These calculated values have been blurred a little, so none is exact

| Formula | Symmetry | System | Method | Remark | Result |
|---|---|---|---|---|---|
| fluorite CaF2 | - | Na_Ca bound to a nearest-neighbour Ca vacancy [-3] | approximate r2SCAN | The guest and the vacancy have formal charges of one sign, so they may repel, and be kept together only by the definition | migration barrier (in all three dimensions) 1.63 eV |
| 4H-SiC | P63mc | Al occupying one Si site paired with a vacancy on the C sublattice at nearest-neighbour distance | approximate HSE06 | - | -1/-2 thermodynamic level below the CBM 0.78 eV |